monoclinic C14H12INTe (P2/m) / ML-HSE06 / heat of formation: 0.03 eV atom⁻¹
I4/mcm Cr5B3(001) on I4/mmm Th2N2Te(101) / ML-r2SCAN+rVV10 with HSE06 band edges (remark: this method failed a lab check) / electron Schottky barrier: 0.52 eV
AlP/Al0.375Ga0.625P on GaAs(001) / ML-HSE06 + spin-orbit coupling (remark: this method failed a lab check) / valence band offset of AlP with respect to Al0.375Ga0.625P: -0.39 eV
non-crystalline Si0.95Ge0.05O0.687N0.875 / ML-r2SCAN+rVV10 (remark: a learned potential made the glass) / material density: 2.88 g cm⁻³
trigonal Ra3MgNb2O9(10-10) surface (P-3m1), from the bulk band edges / ML-HSE06 / valence band maximum below the vacuum level: 5.88 eV
monoclinic Cu2ZnSiSe2S2 (C2), yttrium-for-copper substitution (Y_Cu) / an ML model of the study of a defect (r2SCAN, against HSE06's band edges) (remark: further charges may be stable) / defect formation energy at mid-gap under the most favorable growth conditions: 3.41 eV
GaP (F-43m), P on Ga's site / ML-DD-RSH-CAM (remark: further charges may be stable) / acceptor level (0/-) above Ev: 2.04 eV
NbTe2 (20-1) [C2/m] contact to Ba2ZnSb2 (010) [Ibam] / ML-r2SCAN+rVV10 with HSE06 band edges (remark: this method failed a lab check) / electron Schottky barrier: 0.61 eV
Y2TiGe2 (R3), (10-10) surface / ML-r2SCAN / E_vac − EF: 3.28 eV
orthorhombic CeW3O8(100) surface (Cmmm) / ML-r2SCAN / γ_surf: 1.18 J m⁻²
triclinic Na3Mg2VO6 (P1) / ML-r2SCAN / high-frequency dielectric constant ε∞ (r2SCAN): 3.69
cubic Co6PtCu(211) surface (Fm-3m) / ML-RPBE / E_ads(N) from RPBE: -0.22 eV
non-crystalline 40.5Al2O3·21.6Ta2O5·18La2O3·19.8SiO2 / ML-r2SCAN (remark: a learned potential made the glass) / per-atom formation energy: -3.22 eV atom⁻¹
monoclinic Bi3In5Te12 (C2/m), tellurium self-interstitial (Te_i), at the chemical potential limit most favorable to the defect / ML-r2SCAN with HSE06 band edges (remark: further charges may be stable) / ΔHf (EF = E_VBM + Eg/2): 0.99 eV
2L-TaPd2Se3 / ML-r2SCAN+rVV10 (remark: this method failed a lab check) / interlayer separation energy: 0.368 J m⁻²
non-crystalline 71.8HfO2·28.2Ga2O3 / ML-r2SCAN+rVV10 (remark: a learned potential made the glass) / modulus of elasticity in tension: 133 GPa